Machine-learning estimates for real and hypothetical materials (not first-principles results)

With ML-r2SCAN+rVV10 with HSE06 band edges, we obtain for a Hg-site vacancy in mercury(II) sulfide (space group No. 154) (under the most favorable growth conditions for the defect) (remark: further charges may be stable) a formation energy with Fermi level at valence band top (charge 0) of 1.74 eV.